A fitted model's guesses for known or invented materials (not simulated directly)

ML-DD-RSH-CAM run on HgZn3Se4 (space group Pmn21), N on Zn's site (remark: further charges may be stable) finished: transition level below conduction band (+1/0) = 0.90 eV
ML-r²SCAN+rVV10 with HSE06 band edges run on Ba₃In₂P₄ (space group C2/c), Sn_In (remark: further charges may be stable) finished: transition level below conduction band (+1/0) = 0.37 eV